# ML estimates for possibly hypothetical materials

ML-HSE06 predicts that CrInGaF9 (C2) has a reflectance below the gap of 0.0420.